Cs4Co3F10 (P-1), at 300 K / ML-r²SCAN+U / isotopically pure lattice thermal conductivity: 1.0 W/(m K)
Y2Al3Ge3 (yttrium aluminum germanide) (Pmmm) / ML-DFT (r2SCAN) / intraband plasma frequency: 6.6 eV
In0.3125Ga0.6875As0.75Sb0.25–In0.25Al0.5625Ga0.1875As heterointerface on a (001) In0.9375Ga0.0625P substrate / ML-HSE06 + SOC (remark: this method failed a lab check) / conduction band offset of In0.25Al0.5625Ga0.1875As with respect to In0.3125Ga0.6875As0.75Sb0.25: 0.5 eV
RhSeO4F (P-1) / ML-DFT (r2SCAN) / static dielectric constant ε0: 8